Machine-learning estimates, not calculations

Pnma Pt3Ge2(101) on Immm Nb3B4(001)
functional: ML-estimated r²SCAN+rVV10
work of separation: 4.1 J/m2